About these data: all values are estimated by a machine-learned model of the named method and are neither calculated nor measured. Some random noise has been added.

For Li on the Be sublattice directly beside As on the O sublattice in BeO, the neutral binding energy (referenced to the two isolated neutral defects, positive if pairing is favoured) at the ML-predicted HSE06 level of theory is about 2.0 eV.
System: an extra Ti atom between lattice sites and vanadium at an interstitial site in adjacent positions in the CaF2 lattice; functional: ML-predicted HSE06; pair binding energy (energy of the isolated neutral defects minus that of the neutral pair): about 0.3 eV.
The entry for bixbyite Y2O3 containing a vacant Y site and substitutional Li on the Y site as nearest neighbours records the ML-predicted HSE06 defect binding energy (pair and separate parts all uncharged, positive means bound) as about -0.5 eV.
We consider the Li_Be substitutional defect and Y substituting for Be side by side in wurtzite BeO, for which the ML-predicted HSE06 neutral-pair binding energy (positive when the pair is more stable than its separate neutral parts) is 6.9 eV.
[ML-predicted HSE06] The neutral-pair binding energy for the first-neighbour pair formed by an extra Hf atom between lattice sites and one S atom in an interstitial position in θ-Al2O3 is 5.94 eV.
The complex binding energy (sum of the two neutral formation energies minus that of the neutral pair) that ML-predicted HSE06 assigns to the product of a single Au interstitial falling into the Ge vacancy in quartz-type GeO2 is 5.6 eV.
With ML-predicted HSE06, the pair stabilization energy (energy saved by combining two neutral defects into a neutral complex) for a complex of interstitial Pd and substitutional H on the As site at nearest-neighbour separation in GaAs is 2.82 eV.
The pairing energy (isolated neutral defects minus neutral pair, positive if bound) that ML-predicted HSE06 assigns to substitutional Ca on the Ti site and the Mo-on-Ti substitution in adjacent positions in the rutile TiO2 lattice is 2.1 eV.
Here the binding energy for In2O3 (Ia-3) with one Y atom in place of a host In atom sitting right next to a single Na interstitial (remark: all defects neutral) is given by ML-predicted HSE06 as 0.90 eV.
ML-predicted HSE06 | a single Ni atom replacing Ca directly beside La at a site normally held by Ca in CaF2 (Fm-3m) | defect binding energy (pair and separate parts all uncharged, positive means bound) | 1.2 eV
What does ML-predicted HSE06 give for the complex binding energy (sum of the two neutral formation energies minus that of the neutral pair) of substitutional Cu on the Al site next to substitutional Cl on the O site in rhombohedral LaAlO3? 4.9 eV.
Estimated pair stabilization energy (energy saved by combining two neutral defects into a neutral complex) for the S interstitial immediately neighbouring the Zn_i defect in ZnTe (ML-predicted HSE06): about 2.3 eV.
The short answer is that the ML-predicted HSE06 neutral binding energy (referenced to the two isolated neutral defects, positive if pairing is favoured) for a single S interstitial in the first coordination shell of a single Ru interstitial in anatase TiO2 is 2.5 eV.
Using ML-predicted HSE06, we find that the binding energy (energy released when two neutral defects form a neutral pair) for a single B interstitial taken up by an empty O lattice site in Cu2O (Pn-3m) is 0.74 eV.
